Task: estimate the ML-r2SCAN result for Ag2MgYF7 (Imma).
Answer: electronic contribution to the dielectric constant from r2SCAN 2.45